| Crystal | Space group | System | Theory | Remark | Result |
|---|---|---|---|---|---|
| ZnRuO4 | Cmmm | - | ML-r²SCAN+rVV10 | - | predicted band gap E_g 0.0 eV |
| Na2Pb3I8 | C2/m | - | ML-r2SCAN meta-GGA | - | r2SCAN high-frequency relative permittivity 4.5 |
| PtTi9O20 | P21212 | - | ML-r2SCAN meta-GGA | - | optical dielectric constant 6.7 |
| CsMgAsO3 | P213 | temperature: 300 | ML-r2SCAN meta-GGA | - | isotope-pure κ_ph at T = 300 K, averaged over directions (BTE, r2SCAN) 1.1 W/(m K) |
| La2PBr2F | Ibam | - | ML-r2SCAN meta-GGA | - | effective mass of holes 1.2 m_0 |
| ScV2B4 | Pbca | - | ML-r2SCAN meta-GGA | - | unscreened plasma frequency 2.7 eV |
| P-6m2 NbN(10-11) on Cmm2 V2MoO8(010) | - | - | ML-r²SCAN+rVV10 with HSE06 band edges | this method failed a lab check | n-type barrier height -0.2 eV |
| Al2O3(100) [C2/m] with a NbPd3(112) [I4/mmm] overlayer | - | - | ML-r²SCAN+rVV10 with HSE06 band edges | this method failed a lab check | n-type barrier height 2.4 eV |
| CuZn(110) on LiF(110) (rock salt structure) | - | - | ML-r²SCAN+rVV10 with HSE06 band edges | - | n-type barrier height 5.9 eV |
| BiInO3/BaSnO3 interface on a (001) Ca0.5Pb0.5HfO3 substrate | - | - | an ML model of a dielectric-dependent hybrid with spin–orbit coupling | this method failed a lab check | VBM of BiInO3 relative to BaSnO3 1.4 eV |
| Cs6Na2AcPr3S16(210) | P4/nnc | from the bulk band edges | ML-HSE06 hybrid DFT | 4f levels left out | ionization energy 4.4 eV |
| LiBa4CeCd4P7 | R3m | K on Ba's site | ML-HSE06 hybrid DFT | further charges may be stable | trap level E_t − E_v (0/−1) 0.1 eV |
| CaP2 | P21/c | (001) surface, from the bulk band edges | ML-HSE06 hybrid DFT | - | ionization energy 4.0 eV |
| PbSr2Ta2O9 | Cmc21 | - | ML-r2SCAN meta-GGA | without LO-TO splitting | highest-frequency Γ mode without LO–TO splitting 891 1/cm |
| SrCa2MnO5 | R-3 | - | ML-r2SCAN meta-GGA | - | ΔE_f -2.8 eV per atom |
| La7AcO8Te2Se2 | Amm2 | point defect H_i | ML-r²SCAN with HSE06 band edges | further charges may be stable | trap level E_t − E_v (+1/0) 1.5 eV |
| SrSnO3/LaScO3 interface on a (001) Ba0.5Pb0.5TiO3 substrate | - | - | an ML model of a dielectric-dependent hybrid with spin–orbit coupling | this method failed a lab check | CBM of LaScO3 relative to SrSnO3 2.5 eV |
| Rb2Ca(CO3)2 | R-3m | - | ML-r²SCAN+rVV10 | - | ΔE_f -2.2 eV per atom |
| BaMnSe2 | Cmcm | (100) surface, from the bulk band edges | ML-HSE06 hybrid DFT | - | ionization energy 5.2 eV |
| V12Ni3Ru5Pt10 | Cmcm | - | ML-r2SCAN meta-GGA | - | ΔE_f -0.5 eV per atom |
| 1L-GeS/Td-MoTe2 | - | - | ML-r²SCAN+rVV10 | - | work of adhesion W_adh for rigid separation 0.3 J/m2 |
| bismuth orthotantalate (BiTaO4) | Pnc2 | point defect Mn_Ta | ML-r²SCAN with HSE06 band edges | further charges may be stable | trap level E_t − E_v (+1/0) 0.5 eV |
| Al0.25Ga0.75As0.125Sb0.875/InAlSb (In fraction 0.0625) interface on a (001) InP substrate | - | - | ML-HSE06 with spin–orbit coupling | this method failed a lab check | VBM of Al0.25Ga0.75As0.125Sb0.875 relative to In0.0625Al0.9375Sb 0.2 eV |
| ZrVO5 | P2/c | - | ML-r²SCAN+U | - | ΔE_f -2.7 eV per atom |
| CsMn3O6 | P63 | - | ML-r²SCAN+U | - | ΔE_f -1.9 eV per atom |
| K2Rb2CeNpS8 | C2/c | point defect Ba_Rb, under the most favorable growth conditions for the defect | ML-r²SCAN+rVV10 with HSE06 band edges | further charges may be stable | energy of defect formation with the Fermi level at the gap centre 0.0 eV |
| SnBi3Te3S3 | C2221 | - | ML-r²SCAN+rVV10 | - | ΔE_f -0.3 eV per atom |
| Ti2MnCrSn2SbO9 | Pbam | - | ML-r²SCAN+U | - | ΔE_f -2.2 eV per atom |
| MoS2(0001) [R3m] with a Ta2C(10-10) [P-3m1] overlayer | - | - | ML-r²SCAN+rVV10 with HSE06 band edges | this method failed a lab check | n-type barrier height 0.6 eV |
| Mn2RuAs | F-43m | - | ML-r2SCAN meta-GGA | - | predicted band gap E_g 0.0 eV |
| Sc(0001) on NaTaO3(120) (orthorhombic perovskite structure) | - | - | ML-r²SCAN+rVV10 with HSE06 band edges | - | n-type barrier height -0.1 eV |
| Nb4As3Sn | R-3 | - | ML-r2SCAN meta-GGA | - | unscreened plasma frequency 2.5 eV |